A fitted model's guesses for real and hypothetical materials (not simulated directly).

formula  symmetry  system  theory  result
orthorhombic perovskite potassium trifluoromanganate  Pnma, No. 62  -  ML-r2SCAN+U  VB1–VB2 splitting in the spin channel of the VBM 0.000 eV
B4H12F2Ga2Y2O8P2  P-1, No. 2  -  ML-r2SCAN+rVV10  average speed of sound 2.67 km s⁻¹
LaCd (100) [Pm-3m] on top of SrMg2As2 (0001) [P-3m1], lattice match 2  -  -  ML-r2SCAN+rVV10  smallest cross-interface atomic separation 2.94 Å
La-Mg-Ni compound LaMg3Ni  Pm-3m, No. 221  -  ML-r2SCAN meta-GGA  lowest bulk plasmon energy 11.4 eV
La-Ni-Zn compound LaNiZn2  Cmcm, No. 63  -  ML-r2SCAN meta-GGA  inverse volume compressibility 77 GPa
NiVO3 (nickel vanadium oxide)  R-3, No. 148  neutral vacant O site (Va_O), oxygen chemical potential at its upper limit  ML-r2SCAN+U  change in total magnetic moment 1.90 Bohr magnetons
GeSb4Te7 (GST147)  P-4n2, No. 118  evaluated at temperature T = 300 K  ML-r2SCAN+rVV10  four-phonon scattering as a percentage of all scattering of heat-carrying phonons 9.7
C12H17N3O2S  Pc  -  ML-r2SCAN+rVV10  first-order pressure coefficient of the electronic gap -81 meV/GPa
Sc-Hf-Zn compound Sc4HfZn5  P4/mmm, No. 123  -  ML-r2SCAN meta-GGA  imaginary part of the dielectric constant due to interband transitions at 2 eV 19.1
La2Y15Mg4  P-4m2  -  ML-r2SCAN meta-GGA  unscreened intraband plasma energy 1.55 eV
TiCrSi4  Pbam  -  ML-r2SCAN meta-GGA  J_s 0.007 T
Mo6OSb5  C2/m, No. 12  -  ML-r2SCAN meta-GGA  imaginary part of the dielectric constant due to interband transitions at 1.25 eV 24.3
Bi3Y2Sb3Se12  P42nm, No. 102  -  ML-r2SCAN shifted to the HSE06 gap  ordinary-ray index of refraction at a wavelength of 589 nm 4.99
Ti4Sn2O9 (titanium tin oxide)  C2, No. 5  -  ML-r2SCAN meta-GGA  maximum piezoelectric energy-harvesting figure of merit (FOM) 4.22 GPa
Zn2CuSb (zinc copper antimonide)  I-4m2, No. 119  -  ML-r2SCAN meta-GGA  smallest eigenvalue of the unscreened plasma frequency tensor 4.97 eV
NaAuO2 (sodium aurate)  R-3m, No. 166  evaluated at temperature T = 300 K  ML-r2SCAN meta-GGA  κ_ph ∥ c 6.0 W/mK
KNO3 (11-20) [R3m] deposited on InSe (0001) [R3m]  -  -  ML-r2SCAN+rVV10 with HSE06 band edges  conduction band offset E_c(KNO3) − E_c(InSe) 1.96 eV
TcAl15Na8Ag8S32  P-4, No. 81  -  ML-r2SCAN meta-GGA  magnetization M 0.017 μB per atom
Ni-Nb-Al compound Ni3Nb2Al  P4/mmm, No. 123  -  ML-r2SCAN meta-GGA  elastic stiffness constant C44 111.4 GPa
Mn2VIn3Co18  P42/m  -  ML-r2SCAN meta-GGA  reflectivity (633 nm) 63.1 %
Ca2NiSi (calcium nickel silicide)  Amm2, No. 38  -  ML-r2SCAN meta-GGA  reflectivity (633 nm) 50.8 %
Ba-In-Al compound Ba2InAl3  Cm, No. 8  -  ML-r2SCAN meta-GGA  real part of the relative permittivity at 633 nm 7.4
RbZnPO4 (rubidium zinc phosphate)  P21, No. 4  -  ML-r2SCAN meta-GGA  magnitude of d_h 1.51 pC/N
Hf-Co-Pd-Zn compound HfCoPdZn  F-43m, No. 216  -  ML-r2SCAN meta-GGA  Fermi-level density of states 0.341 per eV per atom
Gd2Zn2TiO7 (gadolinium zinc titanium oxide)  P-421m, No. 113  -  ML-r2SCAN and HSE06  maximum effective transverse piezoelectric stress constant of a clamped thin film 0.42 C/m2
GdIn3O6  Pcca  -  ML-r2SCAN meta-GGA  m_h* (DOS) 7.4 m₀
C16H14CaN2Si4  C2/c, No. 15  -  ML-r2SCAN+rVV10  elastic stiffness constant C12 16 GPa
Ag3Bi3SnS8 (silver bismuth tin sulfide)  R-3m, No. 166  -  ML-r2SCAN meta-GGA  IR intensity of the most intense mode 4397 km/mol
Gd-Cu-Al compound Gd2CuAl3  P63/mmc, No. 194  -  ML-r2SCAN meta-GGA  elastic stiffness constant C11 161 GPa
Sc2Ru2Y  Immm  -  ML-r2SCAN meta-GGA  elastic stiffness constant C11 164 GPa
Ag2MgSnSe4  I-4  -  ML-r2SCAN shifted to the HSE06 gap  direct absorption onset at α = 10 μm⁻¹ 2.38 eV
Cu3P2 (tricopper diphosphide)  P-4m2, No. 115  -  ML-r2SCAN meta-GGA  A^U 0.42